Properties predicted by machine learning.

| Compound | Space group | Functional | Result |
|---|---|---|---|
| monoclinic Li4Mo3O8 | C2, No. 5 | ML-r²SCAN+U | ZPE 69.8 meV/atom |
| rhombohedral ScIrPt2 | R3m, No. 160 | ML-DFT (r2SCAN) | atomisation energy per atom including spin-orbit effects 6.05 eV atom⁻¹ |